Rough figures, taken from calculations and perturbed at random.

Going by approximate DFT-r2SCAN, the grain boundary segregation free energy for Ge-doped hcp-Co at 550 K should be about -0.3 eV.
Within the approximate DFT-r2SCAN approximation, the segregation energy from bulk Ge for Tl in place of Ge or Si at the interface of Si0.5Ge0.5 on Ge(001) (0.78×10¹⁴ per cm²) (remark: the alloy is an ordered stand-in) takes the value 0.1 eV.
Note that the approximate r2SCAN with HSE06 band edges Φ_Bp for PtGe2 on Ge(110) is about 0.16 eV.
The short answer is that the approximate r2SCAN+rVV10 with HSE06 band edges conduction band step from WSeTe to WSeS for WSeS on WSeTe is about -0.54 eV.
Within the approximate DFT-HSE06 approximation, the energy barrier for three-dimensional migration for Ru migration by the interstitial mechanism in SiC (F-43m, 3C, charge +2) takes the value about 3.79 eV.
What does approximate HSE06 with spin–orbit coupling give for the valence band step from In0.3125Al0.6875Sb to Al0.875Ga0.125Sb of the interface of Al0.875Ga0.125Sb with In0.3125Al0.6875Sb, (001) orientation, at the in-plane lattice constant of InAs0.6875Sb0.3125? about -0.35 eV.
The approximate DFT-HSE06 functional places the ΔE for solute transfer (bulk GaN → bulk Al0.25Ga0.75N) for Ge in place of Al or Ga at the interface of Al0.25Ga0.75N on GaN(0001) (2.85×10¹⁴ per cm²) at 0.04 eV.
The approximate r2SCAN (Ansatz, on VASP's structure, k points: 4, spin orbit: False) energy change on segregation from the bulk for an amorphous Ti0.50(Si,Ge)0.50 contact on Si0.5Ge0.5 (sample 9) with Sn in place of the plane-1 Si atom at site 1 (adjacent to 1 Ti, 2 Ge and 2 Si) is about 0.10 eV.
Q: What is the approximate DFT-r2SCAN segregation energy per point defect for the (20-21) grain boundary of Ru interstitially co-doped with S at site 1 and O at site 2? A: -1.70 eV.
